A fitted model's guesses (not simulated directly).

Crystal, Symmetry, System, Method, Remark, Result
"amorphous La–Al–Si–O (22.7 at.% La, 8.1 at.% Al, 7.7 at.% Si and 61.5 at.% O)", -, -, ML-r²SCAN, a learned potential made the glass, formation energy -3.46 eV/atom
Ba3Sn2S6 (01-12) surface, "R-3c, no. 167", -, ML-r²SCAN, -, ionization energy 4.59 eV
a-Hf0.9Be0.1O1.9 gate dielectric on monolayer MoS2, -, -, ML-r²SCAN with hybrid band edges, a learned potential made the glass; this method failed a lab check, conduction-edge offset (insulator minus the semiconductor) 2.41 eV
CsNa4Ca2Lu9O18, "C2/m, no. 12", -, ML-r²SCAN, -, predicted band-gap energy 4.16 eV
zirconium (Zr), "P63/mmc, no. 194", Pt in dilute solid solution, ML-r²SCAN, -, enthalpy of solution from the pure element -1.28 eV
MgTa3O8, Immm, -, ML-r²SCAN, -, predicted band-gap energy 0.00 eV
NiHfTe, "P4/nmm, no. 129", "neutral Ni vacancy defect (VNi), under nickel-rich conditions", ML-r²SCAN, -, E_form 0.80 eV
Zn0.0625Mg0.9375S0.875Se0.125/In0.25Al0.75P on GaAs(001), -, -, ML-HSE06 + spin-orbit coupling, this method failed a lab check, valence band discontinuity ΔEv (positive if higher in the first layer) -1.60 eV
a-SiO2–Zn3W interface, -, -, ML-r²SCAN, a learned potential made the glass, work of separation with slabs frozen at the interface geometry 0.24 J m⁻²
NaInTa2O7 (010) surface, "Imma, no. 74", -, ML-r²SCAN, -, ionization energy 6.28 eV
Y2MnScS6, "P21/c, no. 14", -, ML-r²SCANh, -, high-frequency relative permittivity 8.0
amorphous Si69Al25Y6 oxide, -, -, ML-HSE06, a learned potential made the glass, predicted band gap including tail states 5.92 eV